Surrogate-model predictions

P-6m2 MoP(0001) on I-42m Cu2CdSnS4(001) was studied in ML-predicted r2SCAN+rVV10 (remark: this method failed a lab check: work of separation), where its work of separation equals 3.27 J/m2. Within ML-predicted r2SCAN+rVV10, the Ni (001)/anti-CdI2-type Nb2C (0001) interface (remark: this method has passed no lab check, and failed one on pairs that react) is found to have a work of separation of 5.35 J/m2. Rb2O (111)/Bi2Se3 (0001) was studied in ML-predicted r2SCAN+rVV10, where its work of separation equals 0.4 J/m2. Within ML-predicted r2SCAN+rVV10, VP (10-10)/TaN (11-20) [P-62m] is found to have a work of separation of 1.7 J/m2. Within ML-predicted r2SCAN+rVV10, P4/nmm BaZrN2(001) on Pm-3m RbMnF3(100) is found to have a work of separation of 2.08 J/m2. Pt2Si (112)/hexagonal CdSe (11-20) was studied in ML-predicted r2SCAN+rVV10 (remark: this method failed a lab check: work of separation), where its work of separation equals 1.04 J/m2. Within ML-predicted r2SCAN+rVV10, NbB2 (10-11)/PtAs2 (110) (remark: this method failed a lab check: work of separation) is found to have a work of separation of 2.17 J/m2. Within ML-predicted r2SCAN+rVV10, LaRh2 (111)/HfW2 (111) is found to have a work of separation of 5.06 J/m2.